These calculated values have been blurred a little, so none is exact

approximate HSE06 run on Hf0.5Zr0.5O2 in hafnia's polar orthorhombic form, with Hf and Zr in alternate (001) planes, complex of the O vacancy and a vacancy left by a missing Zr atom at nearest-neighbour separation (remark: v_O–v_Zr(-6) may not be converged; v_Zr can rearrange into a lower defect) finished: energy gain upon v_O(-2) + v_Zr(-4) → v_O–v_Zr(-6) = -0.71 eV